# Approximate values from a learned model for known or invented materials (not simulated directly)

an ML model of the study of adsorption in HSE06 (starting from r2SCAN's structures) run on monoclinic Al2InScSe6(1 2 -1) slab (space group P21/m, No. 11) finished: adsorption energy of S by HSE06 = 0.15 eV
ML-r²SCAN run on hexagonal Ni16Co3LiGe16(0001) slab (space group P63/m, No. 176) finished: surface energy = 1.41 J/m²
ML-r2SCAN+rVV10 run on bilayer of PdSe (remark: this method failed a lab check) finished: work of separation = 0.573 J/m²
ML-r2SCAN+rVV10 with HSE06 band edges run on rhombohedral ordered Sn0.125Ge0.875Te (space group R3m, No. 160), Ta incorporated on the Te sublattice (Ta(Te)), growth conditions most conducive to defect formation (remark: further charges may be stable) finished: formation energy with Fermi level in mid gap = 2.84 eV
ML-r2SCAN+rVV10 with HSE06 band edges run on ML PdSe2/WSi2 (110) interface (remark: this method failed a lab check) finished: electron barrier = 0.87 eV
ML-r2SCAN+rVV10 with HSE06 band edges run on BaWO4 (001) contacted by Co2Si (001) (remark: this method failed a lab check) finished: electron barrier = 1.77 eV
ML-HSE run on rhombohedral ZnSmPO(01-15) slab (space group R-3m, No. 166), from the bulk band edges (remark: 4f levels left out) finished: ionization energy = 4.49 eV
ML-r2SCAN+rVV10 with HSE06 band edges run on cubic Bi4Au3Sm3 (space group I-43d, No. 220), In incorporated on the Bi sublattice (In(Bi)) (remark: further charges may be stable; 4f levels left out) finished: transition level above valence band (0/-1) = 0.20 eV
ML-r2SCAN+rVV10 run on non-crystalline AlSiBOxNy (Al:Si:B = 60:32:8, O:N = 45:55) (remark: a learned potential made the glass) finished: formation energy = -2.00 eV/atom
ML-r²SCAN run on Nb4VN6 (space group P-6c2) finished: predicted band gap = 0.00 eV
ML-r²SCAN run on monoclinic Al7YN8 (space group Cm, No. 8) finished: mean linear thermal expansion at 300 K = 3.5 ppm/K
ML-r2SCAN with HSE06 band edges run on tetragonal ZnCs3H5 (space group I4/mcm, No. 140), Li incorporated on the Zn sublattice (Li(Zn)) (remark: further charges may be stable) finished: transition level above valence band (0/-1) = 1.05 eV